Machine-learning estimates, not calculations

Task: estimate the estimated HSE06 result for the Be_Si-Sb_C pair in 4H-SiC (remark: shallow levels aren't counted).
Answer: transition level above valence band (+1/0) 0.65 eV

Q: What does estimated HSE06 give for a N vacancy beside a Si_N substitution in wurtzite AlN (space group P63mc) (remark: shallow levels aren't counted)?
A: The energy of the 0/-1 transition above the valence band top is 4.52 eV.

Task: estimate the ML-estimated HSE06 result for the Zr_Hf-Na_i complex in baddeleyite-type HfO2 (remark: shallow levels aren't counted).
Answer: 0/-1 charge-state transition energy above the VBM 5.45 eV

Task: estimate the surrogate HSE06 result for Pd in place of one C atom beside Al substituting for C in diamond (remark: shallow levels aren't counted).
Answer: transition level above valence band (-1/-2) 4.38 eV

Task: estimate the ML-HSE06 result for the O_N-W_Si pair in sinoite (Si2N2O) (remark: shallow levels aren't counted).
Answer: location of ε(-2/-3) above the valence band edge 6.37 eV

Task: estimate the estimated HSE06 result for the Zr-on-Sn substitution in the first coordination shell of substitutional Ca on the Sn site in rutile SnO2 (space group P42/mnm) (remark: shallow levels aren't counted).
Answer: transition level for -1/-2 relative to the VBM 1.42 eV

Task: estimate the ML-predicted HSE06 result for iron on the silicon site paired with substitutional rhenium on the silicon sublattice in zircon, ZrSiO4 (remark: shallow levels aren't counted).
Answer: E(+2/+1) − E_VBM 2.49 eV

Task: estimate the ML-HSE06 result for a W atom occupying a Mo site beside Mg substituting for Mo in bulk 2H-MoS2 (remark: shallow levels aren't counted).
Answer: transition level above valence band (-2/-3) 1.01 eV